Estimated by a model fitted to DFT

The Ti vacancy adjacent to an interstitial vanadium atom in anatase titanium dioxide was studied in ML-HSE06 (remark: shallow levels aren't counted), where its transition level above valence band (-1/-2) equals 3.33 eV.
Within ML-HSE06, Al on Hf's site next to Te on O's site in HfZrO4 in Pc (an ordered alloy) is found to have a binding energy (positive if they attract) (between neutral defects) of 2.38 eV.